Surrogate-model predictions

corundum aluminum(III) oxide (space group R-3c), migration of the ruthenium interstitial, 3+ charge state; ML-estimated r2SCAN; migration barrier: 4.1 eV